Estimates for ideal, clean interfaces

With ML-estimated r²SCAN+rVV10, we obtain for R-3c Al2O3(01-12) on Pm-3m Ca3BiN(100) an interfacial work of separation of 1.6 J m⁻². Calculations on Pnnm FeSe2 (001) covered by I4/mcm Ta2Ni (211) with ML-estimated r²SCAN+rVV10 (remark: this method failed a lab check: work of separation) yield an interfacial work of separation of 3.8 J m⁻². Calculations on P6_3mc AlN (0001)A covered by P6_3/mmc Hf (0001) with ML-estimated r²SCAN+rVV10 (remark: this method failed a lab check: work of separation) yield an interfacial work of separation of 3.6 J m⁻². With ML-estimated r²SCAN+rVV10, we obtain for C2/c GdNbO4 (010) covered by Fd-3m HfMo2 (110) (remark: this method failed a lab check: work of separation) an interfacial work of separation of 2.1 J m⁻². With ML-estimated r²SCAN+rVV10, we obtain for P6/mmm TaB2(0001) on R-3m KNdS2(0001) (remark: this method failed a lab check: work of separation) an interfacial work of separation of 0.7 J m⁻². Calculations on Im-3m Fe (110) covered by P4/mbm Hf3Si2 (110) with ML-estimated r²SCAN+rVV10 yield an interfacial work of separation of 4.3 J m⁻². Calculations on Fd-3m LuRh2(100) on P-3m1 HfTe2(0001) with ML-estimated r²SCAN+rVV10 yield an interfacial work of separation of 1.4 J m⁻². Calculations on P6/mmm TaB2 (0001) covered by I4/mmm TiGa3 (001) with ML-estimated r²SCAN+rVV10 yield an interfacial work of separation of 4.6 J m⁻². Calculations on P4_12_12 SiO2 (100) covered by I4/mmm Sr2TiO4 (110) with ML-estimated r²SCAN+rVV10 yield an interfacial work of separation of 2.2 J m⁻². With ML-estimated r²SCAN+rVV10, we obtain for the interface between Ba (110) and Co-terminated CoSi (111) (remark: this method has passed no lab check, and failed one on pairs that react) an interfacial work of separation of 2.2 J m⁻². With ML-estimated r²SCAN+rVV10, we obtain for Pnma SrRuO3 (010) covered by Fm-3m LuS (100) an interfacial work of separation of 4.8 J m⁻². Calculations on P63/mmc PdTe(0001) on P21/c MoO2(10-1) with ML-estimated r²SCAN+rVV10 yield an interfacial work of separation of 0.8 J m⁻². Calculations on I4/m Hf5Te4 (110) covered by Pm-3n Nb3Sn (100) with ML-estimated r²SCAN+rVV10 yield an interfacial work of separation of 1.8 J m⁻². With ML-estimated r²SCAN+rVV10, we obtain for the interface between W (110) and MoB (110) (remark: this method has passed no lab check, and failed one on pairs that react) an interfacial work of separation of 4.7 J m⁻². Calculations on Fm-3m BaF2 (110) covered by R-3m RbDyO2 (10-14) with ML-estimated r²SCAN+rVV10 yield an interfacial work of separation of 0.6 J m⁻². With ML-estimated r²SCAN+rVV10, we obtain for F-43m GaP (110) covered by Pm-3m BaSnO3 (100) an interfacial work of separation of 1.2 J m⁻². With ML-estimated r²SCAN+rVV10, we obtain for P-31m BaSb2O6 (11-20) covered by P6_3/mmc Ti (10-10) (remark: this method failed a lab check: work of separation) an interfacial work of separation of 5 J m⁻². With ML-estimated r²SCAN+rVV10, we obtain for P4_2/mnm MgSb2O6 (100) covered by Fm-3m NdTe (100) (remark: this method failed a lab check: work of separation) an interfacial work of separation of 2.5 J m⁻². Calculations on Pm-3m TiRu(100) on I41md NbAs(001) with ML-estimated r²SCAN+rVV10 yield an interfacial work of separation of 4.5 J m⁻². Calculations on Pm-3m ScAl3 (111) covered by C2/m TaTe2 (20-1) with ML-estimated r²SCAN+rVV10 yield an interfacial work of separation of 0.8 J m⁻². With ML-estimated r²SCAN+rVV10, we obtain for F-43m AlAs (111)B covered by Fm-3m K2O (111) an interfacial work of separation of 1.7 J m⁻². With ML-estimated r²SCAN+rVV10, we obtain for Pmn2_1 WTe2 (001) covered by P6_3/mmc Ta2AlC (0001) an interfacial work of separation of 1.7 J m⁻². Calculations on Pnma TcP3 (100) covered by P6_3/mmc K3Bi (10-10) with ML-estimated r²SCAN+rVV10 yield an interfacial work of separation of 0.7 J m⁻². Calculations on P-3m1 BaMg2Bi2 (10-11) covered by Pnma Ni2Si (101) with ML-estimated r²SCAN+rVV10 (remark: this method failed a lab check: work of separation) yield an interfacial work of separation of 1.4 J m⁻². With ML-estimated r²SCAN+rVV10, we obtain for Immm RbO (011) covered by Pm-3m CuAu3 (111) (remark: this method failed a lab check: work of separation) an interfacial work of separation of 0.6 J m⁻². With ML-estimated r²SCAN+rVV10, we obtain for Pm-3m BaNbO3 (100) covered by P6_322 Ni3N (10-11) an interfacial work of separation of 2.9 J m⁻². With ML-estimated r²SCAN+rVV10, we obtain for P63/mmc Sr(0001) on P6/mmm LaCu2(0001) an interfacial work of separation of 2.3 J m⁻². Calculations on Fdd2 Ba3P4 (100) covered by P4_2/mnm MgF2 (100) with ML-estimated r²SCAN+rVV10 yield an interfacial work of separation of 1 J m⁻². With ML-estimated r²SCAN+rVV10, we obtain for P63/mmc Tc(10-11) on P4/mmm CuAu(110) an interfacial work of separation of 4.1 J m⁻². Calculations on P63/mmc Ta2AlC(0001) on P63/mmc MnTe(0001) with ML-estimated r²SCAN+rVV10 (remark: this method failed a lab check: work of separation) yield an interfacial work of separation of 2.2 J m⁻². With ML-estimated r²SCAN+rVV10, we obtain for P4/nmm CuMnAs (001) covered by P4/nmm TaMoN (001) an interfacial work of separation of 2 J m⁻². Calculations on P-3m1 CaCd2Sb2 (01-11) covered by Fd-3m LaNi2 (111) with ML-estimated r²SCAN+rVV10 (remark: this method failed a lab check: work of separation) yield an interfacial work of separation of 1.8 J m⁻².